Estimates for ideal, clean interfaces

surrogate r2SCAN+rVV10 gives HfH2(101) (I4/mmm) on a Ti2AlN(0001) (P63/mmc) substrate a W_sep of 3.44 J/m2.

surrogate r2SCAN+rVV10 predicts that Pm-3m Ni3Si(100) on F-43m BN(110) (remark: this method failed a lab check: work of separation) has a W_sep of 2.62 J/m2.